Estimates for ideal, clean interfaces

When P63/mmc Ta2AlC(0001) on Fm-3m InTe(100) is calculated with surrogate r2SCAN+rVV10, the work per unit area to separate the interface into two free surfaces is 2.6 J m⁻².
When Ibam V6Si5(010) on P213 RuGe(100) is calculated with surrogate r2SCAN+rVV10 (remark: this method failed a lab check: work of separation), the work per unit area to separate the interface into two free surfaces is 3.5 J m⁻².